Surrogate-model predictions

[estimated HSE06] monoclinic HfO2 (P21/c), nearest-neighbour pair of the Ni-on-Hf substitution and the Ti-on-Hf substitution (remark: shallow levels aren't counted): E(-1/-2) − E_VBM = 1.69 eV
[ML-estimated HSE06] wurtzite AlN (P63mc), Si on Al's site next to W on Al's site (remark: shallow levels aren't counted): 0/-1 thermodynamic level (from VBM) = 4.92 eV
[estimated HSE06] zinc-blende InP, nearest-neighbour configuration of F substituting for P and substitutional Si on the In site (remark: shallow levels aren't counted): 0/-1 level relative to the VBM = 1.32 eV
[ML-HSE06] wurtzite GaN, complex of substitutional As on the N site and Y substituting for Ga at nearest-neighbour separation (remark: shallow levels aren't counted): transition level for +2/+1 relative to the VBM = 0.12 eV
[ML-estimated HSE06] Hf0.5Zr0.5O2 in hafnia's polar orthorhombic form, with Hf and Zr in alternate (001) planes, single La atom replacing Zr adjacent to the O interstitial (remark: shallow levels aren't counted): ε(+2/+1) − E_V = 0.65 eV
[surrogate HSE06] hexagonal La2O3, nearest-neighbour configuration of one In atom in place of a host La atom and Si at a site normally held by O (remark: shallow levels aren't counted): transition level above valence band (0/-1) = 3.42 eV
[surrogate HSE06] alpha-quartz SiO2 (P3221), C_O-V_Si pair (remark: shallow levels aren't counted): +1/0 level, VBM-referenced = 3.84 eV
[ML-estimated HSE06] 4H-SiC, nearest-neighbor pair of a Re_Si substitution and an Ag_Si substitution (remark: shallow levels aren't counted): -2/-3 charge-state transition energy above the VBM = 3.08 eV